formula & space group & system & functional & remark & (+1/0) charge transition level above the VBM [eV] \\
\hline
ordered ZrSe0.5S1.5 & #12 & fluorine on the sulfur site & ML-HSE & further charges may be stable & 1.3 \\